Ti3V3Pt2 (Pmm2, No. 25) was studied in ML-r²SCAN+rVV10, where its interband ε2 (3 eV) equals 14.4.
Within ML-r²SCAN+rVV10, La3Sc2S7 (C2/m, No. 12) is found to have a least unscreened plasma energy over polarisations of 0.55 eV.
Within ML-DFT (r2SCAN), Nb2Ag9Ni (P4/mmm) is found to have a reflectance (633 nm) of 67.5 %.
Within ML-DFT (r2SCAN), ScHf3N5 (Pbam, No. 55) is found to have a Debye temperature of 520 K.